{"compound": "film of Hf4CuSi4 on AlSb(001)", "method": "ML-DFT-r2SCAN", "specific interfacial energy [J/m^2]": 1.01}
{"compound": "film of Ti3Ir on AlGaN2(000-1)", "method": "ML-DFT-r2SCAN", "specific interfacial energy [J/m^2]": -0.99}
{"compound": "film of ScGa2 on β-Ga2O3(100)", "method": "ML-DFT-r2SCAN", "specific interfacial energy [J/m^2]": -1.46}
{"compound": "film of NiAs on ZnO(000-1)", "method": "ML-DFT-r2SCAN", "specific interfacial energy [J/m^2]": 1.28}
{"compound": "Pd2Si on ZnSe(110)", "method": "ML-DFT-r2SCAN", "specific interfacial energy [J/m^2]": 1.25}
{"compound": "film of Mg2Y on 3C-SiC(110)", "method": "ML-DFT-r2SCAN", "specific interfacial energy [J/m^2]": 1.34}
{"compound": "film of Pt3Pb on InGaAs2(001)", "method": "ML-DFT-r2SCAN", "specific interfacial energy [J/m^2]": -0.19}
{"compound": "film of VPd3 on InAlP2(001)", "method": "ML-DFT-r2SCAN", "specific interfacial energy [J/m^2]": 0.00}
{"compound": "film of NiB on GaSb(110)", "method": "ML-DFT-r2SCAN", "specific interfacial energy [J/m^2]": 0.70}
{"compound": "Ag on 3C-SiC(110)", "method": "ML-DFT-r2SCAN", "specific interfacial energy [J/m^2]": 2.52}
{"compound": "ScSb on GaSb(110)", "method": "ML-DFT-r2SCAN", "specific interfacial energy [J/m^2]": 0.61}
{"compound": "film of Sc5Si3 on Si(111), with Ba segregation", "method": "ML-DFT-r2SCAN", "specific interfacial energy [J/m^2]": 0.70}
{"compound": "EuSi2 on c-BN(110)", "method": "ML-DFT-r2SCAN", "specific interfacial energy [J/m^2]": 2.99}
{"compound": "Pt on CdS(000-1)", "method": "ML-DFT-r2SCAN", "specific interfacial energy [J/m^2]": 0.73}
{"compound": "film of Ta2Ni on GaSb(001)", "method": "ML-DFT-r2SCAN", "specific interfacial energy [J/m^2]": 0.82}
{"compound": "film of Ta5Si3 on ZnS(110)", "method": "ML-DFT-r2SCAN", "specific interfacial energy [J/m^2]": 1.36}